# ML estimates for possibly hypothetical materials

| Compound | Theory | Remark | Density (d) [g/cc] |
|---|---|---|---|
| amorphous Zr56Ba31Lu13 oxide | ML-r2SCAN+rVV10 | a learned potential made the glass | 5.7 |
| amorphous Ge83Al13Nb4 oxide | ML-r2SCAN+rVV10 | a learned potential made the glass | 3.6 |
| Ni55Al45 metallic glass (at.%) | ML-r2SCAN | a learned potential made the glass | 6.1 |
| a-Ta2O5–SrO–HfO2 (58.7 mol% Ta2O5, 25.4 mol% SrO, 15.9 mol% HfO2) | ML-r2SCAN+rVV10 | a learned potential made the glass | 7.4 |
| amorphous Hf75Lu13Bi7Ta5 oxide | ML-r2SCAN+rVV10 | a learned potential made the glass | 9.4 |
| amorphous Ag24Ga17Se59 | ML-r2SCAN+rVV10 | a learned potential made the glass | 5.8 |
| a-Ge15Sb2Te63S20 (at.%) | ML-r2SCAN+rVV10 | a learned potential made the glass | 5.0 |
| amorphous Co46Ni33B12Si9 | ML-r2SCAN | a learned potential made the glass | 8.2 |
| a-Nb0.31Si0.29Al0.28La0.12O1.17N0.52 | ML-r2SCAN+rVV10 | a learned potential made the glass | 4.3 |
| a-B2O3–TiO2 (49.3 mol% B2O3, 50.7 mol% TiO2) | ML-r2SCAN+rVV10 | a learned potential made the glass | 2.6 |
| a-Ge16Sb81Se3 (at.%) | ML-r2SCAN+rVV10 | a learned potential made the glass | 5.9 |
| a-Na0.76Al0.24O0.36N0.25 | ML-r2SCAN+rVV10 | a learned potential made the glass | 2.8 |